Properties predicted by machine learning for real and hypothetical materials:

At the ML-r2SCAN level, melt-quenched amorphous SiO₂-Ta₂O₅-La₂O₃ (molar ratio 64.9:17.6:17.6) (remark: a learned potential made the glass) shows a formation energy of -3.16 eV/atom.
According to ML-r2SCAN, ScIn₁₇N₁₈ [R3m] has a mean electron mass of 0.088 m_e.
At the ML-r2SCAN level, Ti at infinite dilution in Te [I4₁/amd] shows a heat of solution from its element of -1.55 eV.
At the ML-HSE06 + spin-orbit coupling level, the In₀.₁₂₅Al₀.₅₆₂₅Ga₀.₃₁₂₅N–ZnO heterointerface on a (10−10) CdO substrate (remark: this method failed a lab check) shows a hole barrier from the first layer into the second of -0.13 eV.
According to ML-r2SCAN, In₉Ge₂W₃O₂₂ [Imma] has a shear modulus of 70 GPa.
According to ML-r2SCAN+rVV10, CsF (100) (Fm-3m) on a CuAl (001) (C2/m) substrate (remark: this method failed a lab check) has a work of separation of 0.87 J/m².
According to ML-r2SCAN, Ru alloyed with H (T = 800 K) has a free energy of segregation to grain boundaries of -0.49 eV.
According to ML-r2SCAN+rVV10, a (0001) slab of InSbSi₂Te₆ [R3] has a surface energy of 0.12 J/m2.